Machine-learning estimates, not calculations

ML-HSE06 gives the first-neighbour pair formed by Cl at a site normally held by O and a single Sc atom replacing Mg in MgO (Fm-3m) (remark: shallow levels aren't counted) a +1/0 ionization level above the VBM of 6.05 eV.
ML-HSE06 gives a single Hf atom replacing Ga next to a single Sr atom replacing Ga in monoclinic Ga2O3 (remark: shallow levels aren't counted) a +1/0 thermodynamic level (from VBM) of 0.61 eV.